Estimated by a model fitted to DFT

At the surrogate HSE06 level, Mo substituting for Hf next to a Sc_Hf substitution in monoclinic HfO2 (space group P21/c) shows a charge-conserving binding energy for Mo_Hf(-1) + Sc_Hf(-1) → Mo_Hf–Sc_Hf(-2) of -0.19 eV.